Surrogate-model predictions

| Crystal | Space group | Case | Functional | Remark | Result |
|---|---|---|---|---|---|
| monoclinic ZrO2 | P2_1/c, no. 14 | interstitial Co atom adjacent to Ba at the Zr position | estimated DFT-HSE06 | - | complex binding energy (positive if bound) for neutral defects 4.65 eV |
| Al2O3 | C2/m | C migration by the interstitial mechanism, θ-phase, charge 0 | ML-predicted DFT-HSE06 | - | migration barrier 1.56 eV |
| 3C-SiC | F-43m, no. 216 | interstitial Na atom adjacent to Fe at the C position | ML-predicted DFT-HSE06 | shallow levels aren't counted | (2+/+) thermodynamic transition level above the valence band edge 0.71 eV |
| HfO2 | Pca21 | interstitial Na next to interstitial vanadium (V, which isn't a vacancy) | ML-predicted DFT-HSE06 | - | complex binding energy (positive if bound) for Na_{i}⁺ + vanadium_{i}²⁺ → (Na_{i}–vanadium_{i})³⁺ -0.24 eV |
| HfSiO4 | I41/amd | vacancy of O next to a vacancy of O | estimated DFT-HSE06 | - | complex binding energy (positive if bound) for v_{O}²⁻ + v_{O}⁻ → (v_{O}–v_{O})³⁻ 0.69 eV |
| Ge | - | interstitial C atom adjacent to a substitutional Al dopant | ML-predicted DFT-HSE06 | shallow levels aren't counted | (0/−) thermodynamic transition level above the valence band edge 0.45 eV |
| MgO | - | Zr at the Mg position adjacent to N at the O position | estimated DFT-HSE06 | shallow levels aren't counted | (+/0) thermodynamic transition level above the valence band edge 5.52 eV |
| GaN | - | Lu hopping between interstitial positions, charge state +3 | ML-DFT-r2SCAN | - | migration barrier 1.49 eV |
| bixbyite Sc2O3 | - | Cl–vacancy pair moving on the O sublattice, charge state +3 | ML-DFT-r2SCAN | - | migration barrier 1.71 eV |
| zinc-blende SiGe | F-43m | F on Si's site next to Se on Si's site, an ordered alloy | ML-estimated DFT-HSE06 | - | complex binding energy (positive if bound) for F_{Si}⁻ + Se_{Si}⁰ → (F_{Si}–Se_{Si})⁻ 0.98 eV |
| alpha-quartz SiO2 | - | interstitial K atom adjacent to Fe at the Si position | ML-predicted DFT-HSE06 | shallow levels aren't counted | (+/0) thermodynamic transition level above the valence band edge 1.32 eV |
| beta-Ga2O3 | C2/m, no. 12 | Ga antisite on the O site adjacent to F at the O position | ML-DFT-HSE06 | - | complex binding energy (positive if bound) for F_{O}⁺ + Ga_{O}³⁺ → (F_{O}–Ga_{O})⁴⁺ -0.72 eV |
| AlAs | - | N hopping between interstitial positions, charge state -2 | ML-estimated DFT-r2SCAN | - | migration barrier 1.56 eV |
| C | Fd-3m | vacancy of C next to interstitial Cu | ML-DFT-HSE06 | - | complex binding energy (positive if bound) for v_{C}⁻ + Cu_{i}⁻ → (v_{C}–Cu_{i})²⁻ 6.72 eV |
| Si | Fd-3m | Ba migration by the interstitial mechanism, diamond-cubic, charge +2 | ML-estimated DFT-r2SCAN | - | migration barrier 1.6 eV |
| AlN | - | S at the N position adjacent to Na at the Al position | surrogate DFT-HSE06 | - | complex binding energy (positive if bound) for Na_{Al}⁺ + S_{N}⁺ → (Na_{Al}–S_{N})²⁺ 0.52 eV |
| cuprite (Cu2O) | - | interstitial H atom adjacent to Ge at the Cu position | ML-estimated DFT-HSE06 | - | complex binding energy (positive if bound) for neutral defects 1.09 eV |
| 2H-WSe2 | P6_3/mmc, no. 194 | Cl at the Se position adjacent to Ca at the W position | ML-DFT-HSE06 | shallow levels aren't counted | (−/2−) thermodynamic transition level above the valence band edge 0.79 eV |
| wurtzite ZnO | P63mc | Cl on O's site next to Ta on Zn's site | ML-DFT-HSE06 | shallow levels aren't counted | (4+/3+) thermodynamic transition level above the valence band edge 1.43 eV |
| ZnTe | F-43m | Sn on Zn's site next to interstitial Cu | ML-estimated DFT-HSE06 | shallow levels aren't counted | (+/−) thermodynamic transition level above the valence band edge 1.97 eV |
| zinc-blende InP | F-43m | Ga on In's site next to Ti on In's site | surrogate DFT-HSE06 | - | complex binding energy (positive if bound) for Ga_{In}⁰ + Ti_{In}⁰ → (Ga_{In}–Ti_{In})⁰ -0.03 eV |
| rock-salt TaC | - | Cr–vacancy pair moving on the Ta sublattice | ML-predicted DFT-r2SCAN | - | migration barrier 4.56 eV |
| zinc-blende GaSb | F-43m | Lu on Ga's site next to interstitial vanadium (V, which isn't a vacancy) | ML-estimated DFT-HSE06 | shallow levels aren't counted | (+/0) thermodynamic transition level above the valence band edge 0.62 eV |
| CaF2 | Fm-3m | O on F's site next to Sc on Ca's site | ML-DFT-HSE06 | - | complex binding energy (positive if bound) for neutral defects 5.16 eV |